ML estimates:

AlVGaO4 (P21/m) by ML-r2SCAN+U -> mh* 9.0 m_e
orthorhombic Ca4PCl5 (Immm) by ML-r2SCAN+rVV10 -> mh* 0.94 m_e